These calculated values have been blurred a little, so none is exact

S on N's site next to a vacancy of N in BN (F-43m) was studied in approximate DFT-HSE06 (remark: S_N–v_N(-2) can rearrange into a lower defect; S_N–v_N(-2) has rearranged away from the named sites; S_N–v_N can rearrange into a lower defect; v_N can rearrange into a lower defect), where its binding energy (positive if they attract) (S_N(+1) + v_N(-1) + 2 e⁻ → S_N–v_N(-2)) equals 3.91 eV.
N on O's site next to Y on Al's site in α-Al2O3 (R-3c) was studied in approximate DFT-HSE06, where its binding energy (positive if they attract) (between neutral defects) equals 0.2 eV.
Within approximate DFT-HSE06, N on Ge's site next to Sn on Ge's site in diamond-cubic Ge (Fd-3m) is found to have a binding energy (positive if they attract) (N_Ge(+1) + Sn_Ge(0) → N_Ge–Sn_Ge(+1)) of 0.71 eV.
Within approximate DFT-HSE06, the Ge(Ga)-Vac(N) complex in gallium nitride GaN is found to have a binding energy (positive if they attract) (Fermi level at the valence band's top) of -1.59 eV.
The Vac(S)-Vac(W) complex in 2H-WS2 (P63/mmc) was studied in approximate DFT-HSE06, where its binding energy (positive if they attract) (v_S(0) + v_W(-2) → v_S–v_W(-2)) equals 1.55 eV.
Sn on Si's site next to interstitial H in diamond cubic Si (Fd-3m) was studied in approximate DFT-HSE06, where its binding energy (positive if they attract) (between neutral defects) equals 0.62 eV.
The N(O)-S(O) complex in monoclinic HfO2 (P21/c) was studied in approximate DFT-HSE06 (remark: a level of N_O–S_O may be missing), where its binding energy (positive if they attract) (N_O(-1) + S_O(0) → N_O–S_O(-1)) equals 0.21 eV.
Within approximate DFT-HSE06, B on Si's site next to Zr on Si's site in α-quartz SiO2 (P3221) is found to have a binding energy (positive if they attract) (between neutral defects) of 0.29 eV.
The Vac(Te)-H(i) complex in zinc telluride ZnTe was studied in approximate DFT-HSE06 (remark: v_Te–H_i can rearrange into a lower defect; v_Te can rearrange into a lower defect), where its binding energy (positive if they attract) (between neutral defects) equals 1.48 eV.
Within approximate DFT-HSE06, the S(N)-Vac(N) complex in aluminum nitride AlN is found to have a binding energy (positive if they attract) (S_N(0) + v_N(-1) → S_N–v_N(-1)) of 1.49 eV.
The Ge(C)-P(C) complex in cubic diamond (C) was studied in approximate DFT-HSE06, where its binding energy (positive if they attract) (Ge_C(0) + P_C(0) → Ge_C–P_C(0)) equals -1.21 eV.
Within approximate DFT-HSE06, the Y(La)-Vac(La) complex in hexagonal La2O3 (P-3m1) (remark: the host may rearrange around Y_La–v_La(0); the host may rearrange around v_La(0)) is found to have a binding energy (positive if they attract) (between neutral defects) of -0.06 eV.
Within approximate DFT-HSE06, the Si(Y)-O(i) complex in cubic Y2O3 (remark: the host may rearrange around Si_Y–O_i(+3)) is found to have a binding energy (positive if they attract) (Fermi level at the host's own trapped hole's level) of -0.18 eV.
The B(C)-P(Si) complex in 4H-SiC (P63mc) was studied in approximate DFT-HSE06, where its binding energy (positive if they attract) (B_C(0) + P_Si(+1) → B_C–P_Si(+1)) equals 0.65 eV.
Within approximate DFT-HSE06, the F(O)-N(O) complex in rutile SnO2 (remark: F_O–N_O(+6) can rearrange into a lower defect; F_O–N_O(+6) may not be converged; the host may rearrange around F_O–N_O(+6); N_O(+5) can rearrange into a lower defect; N_O(+5) may not be converged; the host may rearrange around N_O(+5)) is found to have a binding energy (positive if they attract) (F_O(+1) + N_O(+5) → F_O–N_O(+6)) of -1.26 eV.
The Hf(Zr)-Si(Zr) complex in monoclinic ZrO2 was studied in approximate DFT-HSE06, where its binding energy (positive if they attract) (Hf_Zr(0) + Si_Zr(+1) → Hf_Zr–Si_Zr(+1)) equals -0.68 eV.
The F(O)-Si(Sc) complex in cubic Sc2O3 (Ia-3) was studied in approximate DFT-HSE06, where its binding energy (positive if they attract) (Fermi level at mid-gap) equals 0.37 eV.
Within approximate DFT-HSE06, the Be(Ga)-Vac(O) complex in beta-Ga2O3 (C2/m) is found to have a binding energy (positive if they attract) (Be_Ga(-1) + v_O(+2) → Be_Ga–v_O(+1)) of 2.32 eV.
Within approximate DFT-HSE06, the La(Zr)-H(i) complex in hafnium zirconium oxide HfZrO4 (Pc) (an ordered alloy) is found to have a binding energy (positive if they attract) (La_Zr(-1) + H_i(-1) → La_Zr–H_i(-2)) of 0.38 eV.
The Sb(Ge)-Si(Ge) complex in rutile GeO2 was studied in approximate DFT-HSE06, where its binding energy (positive if they attract) (Fermi level at the valence band's top) equals 0.32 eV.
The Al(Ti)-F(O) complex in tetragonal SrTiO3 was studied in approximate DFT-HSE06 (remark: sensitive to the host's soft mode; the perfect host can distort, which the reference lacks), where its binding energy (positive if they attract) (Al_Ti(0) + F_O(+1) → Al_Ti–F_O(+1)) equals 0.2 eV.
Within approximate DFT-HSE06, the Sn(In)-Vac(P) complex in indium phosphide InP is found to have a binding energy (positive if they attract) (Sn_In(+1) + v_P(+1) → Sn_In–v_P(+2)) of 0.6 eV.
Al on Si's site next to F on O's site in ZrSiO4 (I41/amd) was studied in approximate DFT-HSE06, where its binding energy (positive if they attract) (Al_Si(-1) + F_O(0) → Al_Si–F_O(-1)) equals 0.96 eV.
Within approximate DFT-HSE06, the B(Be)-Vac(Be) complex in wurtzite BeO is found to have a binding energy (positive if they attract) (B_Be(+1) + v_Be(0) → B_Be–v_Be(+1)) of 0.77 eV.